A fitted model's guesses for possibly hypothetical materials (not simulated directly):

Crystal, Theory, Interface energy [J/m²]
Hf5Sn3 deposited on GaN (000-1), ML-r2SCAN, 0.12
MoIr deposited on BeTe (001), ML-r2SCAN, 1.61
Pt2Ge deposited on 3C-SiC (100), ML-r2SCAN, 0.36
Y3Si5 deposited on InGaAs2 (110), ML-r2SCAN, -0.08
VP deposited on Ga2AsSb (001), ML-r2SCAN, 1.48
ZrRu deposited on diamond (100), ML-r2SCAN, 3.46
"RhBi deposited on Si (100), with segregated S", ML-r2SCAN, -0.47
Ir2Si deposited on ZnSe (001), ML-r2SCAN, 1.36
"PtGa2 deposited on Si (111), with segregated C", ML-r2SCAN, 0.88
Ti2Pd3 deposited on AlAs (001), ML-r2SCAN, 0.53
ScNiSi deposited on SiGe (100), ML-r2SCAN, 0.79
ScIr on GaSb(001), ML-r2SCAN, 0.59
Er3Si5 deposited on GaN (10-10), ML-r2SCAN, 0.12
Pt7Cu deposited on GaN (10-10), ML-r2SCAN, 1.32
NiAl deposited on ZnSe (001), ML-r2SCAN, 1.28
ScP deposited on diamond (100), ML-r2SCAN, 4.21